ML estimates for real and hypothetical materials

When CaCN2(01-12) on HfS2(0001) is calculated with ML-r²SCAN+rVV10 with HSE06 band edges, the valence band offset (CaCN2 relative to HfS2) is 1.1 eV. When YF3(010) on tetragonal BaTiO3(210) is calculated with ML-r²SCAN+rVV10 with HSE06 band edges, the valence band offset (YF3 relative to BaTiO3) is -3.8 eV. We ran ML-r²SCAN+rVV10 with HSE06 band edges on KInTe2(211) on Rb2O(111) and found that its valence band offset (KInTe2 relative to Rb2O) is -0.7 eV. We ran ML-r²SCAN+rVV10 with HSE06 band edges on AgAuF4(100) on BaSrTi2O6(110) [perovskite (100)] and found that its valence band offset (AgAuF4 relative to BaSrTi2O6) is -0.1 eV. We ran ML-r²SCAN+rVV10 with HSE06 band edges on Lu2Ti2O7(110) on CaCrO4(110) and found that its valence band offset (Lu2Ti2O7 relative to CaCrO4) is 0.8 eV. We ran ML-r²SCAN+rVV10 with HSE06 band edges on I41/amd In2S3(001) on I41/a CaMoO4(001) and found that its valence band offset (In2S3 relative to CaMoO4) is 2.3 eV. When TlSbTe2(0001) on RbHoSe2(0001) is calculated with ML-r²SCAN+rVV10 with HSE06 band edges (remark: 4f levels left out), the valence band offset (TlSbTe2 relative to RbHoSe2) is 0.9 eV. When ZrSiO4(100) on Ca2Ga2O5(010) is calculated with ML-r²SCAN+rVV10 with HSE06 band edges, the valence band offset (ZrSiO4 relative to Ca2Ga2O5) is -1.1 eV.